calcium tantalum oxide CaTa2O6 [Pbcn, no. 60] by ML-r²SCAN => ε_elec from r2SCAN 4.07
neodymium gallium titanium oxide Nd5GaTi4O17 [P-62m, no. 189] by ML-r²SCAN => ε_elec from r2SCAN 5.16
potassium scandium selenide KSc5Se8 [C2/m, no. 12] by ML-r²SCAN => ε_elec from r2SCAN 7.27
lithium thallium neptunium sulfide LiTlNpS3 [Cmcm, no. 63] by ML-r²SCAN => high-frequency dielectric constant 6.54
Hg2Cd6Zn4Se9S3 [Pmm2, no. 25] by ML-r2SCAN and r2SCAN+rVV10 => high-frequency dielectric constant 6.95
Al5Gd3O12 garnet by ML-r²SCAN => high-frequency dielectric constant 3.55
Rb3B3O4(OH)4·2H2O [Cmc21, no. 36] by ML-r²SCAN => high-frequency dielectric constant 2.31
CaOHI [P63mc, no. 186] by ML-r²SCAN => high-frequency dielectric constant 3.40